The numbers that follow are not calculations or measurements: all are machine-learned estimates of what the specified method would give. Some random noise has been added.

In the case of the Fe(110)/rock salt-type TiN(001) stack with S impurities at 5.6e14 cm⁻² between the layers (remark: not checked against measurements), the relaxed separation work from ML-r2SCAN is 0.69 J/m².
Estimated stepwise interstitial binding energy for germanium containing a single Pt interstitial attached to a single Sb3V defect (remark: all defects neutral) (ML-HSE06): 2.54 eV.
This section concerns substitutional Au on the Ge site adjacent to one Cr atom in an interstitial position in quartz-type GeO2, whose complex binding energy (sum of the two neutral formation energies minus that of the neutral pair) in ML-HSE06 is about 6.9 eV.
The interfacial work of separation for CuAu(101) in contact with WO3(001) (monoclinic tungsten trioxide structure) across an interface containing P at a coverage of 0.38 ML (remark: not checked against measurements), according to ML-r2SCAN, is 0.2 J/m2.
[ML-r2SCAN] The segregation energy (minimum dopant energy over interface sites minus its energy within the semiconductor) for the TaPt2/Si(001) interface with an interstitial Zr atom (remark: an idealized interface) is about -2.5 eV.
Entry for a cluster of three Sn substituted next to a vacancy in Si (Fd-3m) after capturing the Cu interstitial: ML-HSE06 attachment energy (one extra neutral interstitial joining a neutral cluster, positive if bound) = 1.8 eV.
ML-HSE06 | an extra Zr atom between lattice sites and the P_Si substitutional defect side by side in SiGe (remark: all defects neutral) | pairwise binding energy | about 0.9 eV
